Estimates, from a fitted model

For each compound: ML-estimated formation enthalpy [eV/atom]; ML-estimated bulk modulus [GPa]; ML-estimated highest phonon frequency [cm⁻¹]; ML-estimated fusion temperature [K]
Ba2MgN2, -0.70 49 580 1200
Lu3Te4F (Cmcm), -1.9 48 210 1800
SmAlS3, -1.9 80 440 1400
MgAg2, -0.15 78 220 1100
SiSeO4, -1.9 45 1000 910
Tb3GdCrSb6, -0.9 70 210 1600
CaSeO3, -2.1 61 810 1200
Cu12As4Se13, -0.19 38 250 820